The numbers that follow are not calculations or measurements: all are machine-learned estimates of what the specified method would give. Some random noise has been added.

What does estimated HSE06 give for the binding energy (positive if they attract) (between neutral defects) of Nb on In's site next to Sb on Zn's site in InGaZnO4 (P2/m, an ordered alloy)? 0.2 eV.
Method: estimated HSE06; property: pair binding energy (energy cost of separating the pair) for neutral defects; structure: a Sc_i-Mo_Hf pair in ferroelectric orthorhombic HfO2; value: 5.29 eV.
Method: estimated r2SCAN+rVV10; property: relaxed separation work (lower of the values for leaving the impurity on the film or on the substrate); structure: the interface between In(101) and Ta-ended Ta$_2$N(0001) containing Mn at a coverage of 2/3 ML (remark: this method has passed no lab check, and failed one on pairs that react); value: 3.1 J/m².
Applied to the phosphorus-sulfur pair (P_{Ti}–S_{i}) in tetragonal SrTiO3 (I4/mcm), estimated HSE06 gives the pair binding energy (isolated defects minus complex) for neutral defects as about 4.20 eV.
Estimated HSE06 predicts the pairing energy for neutral pair from neutral constituents (energy released on pairing) for Ni on Ti's site next to interstitial Na in rutile TiO2 (P42/mnm) to be 2.9 eV.
Estimated HSE06 predicts the association energy (neutral defects, > 0 is attractive) for the complex formed by B on the Ge site and a Cl interstitial defect in rutile germanium oxide to be 3.8 eV.
The estimated r2SCAN+rVV10 data give the relaxed separation energy per unit area for V-ended SrVO$_3$(001) covered first with a sheet density of 1.2e15 P atoms per cm² and then with Sb(0001) (remark: this method has passed no lab check, and failed one on pairs that react) as 0.4 J/m².
The estimated r²SCAN segregation energy (dopant energy at the best interface site minus that inside the semiconductor) for Mg at a site normally held by Si at the interface of Er$_3$Si$_5$ on Si(110) (remark: an idealized interface) is -2.7 eV.
Entry for the Au(111)/Y$_2$SiO$_5$($\bar{1}$11) junction incorporating 4.0e14 C atoms per square centimetre (remark: this method failed a lab check: a work of adhesion's change between two substrates): estimated r2SCAN+rVV10 relaxed film-substrate work of separation = 0.4 J/m².
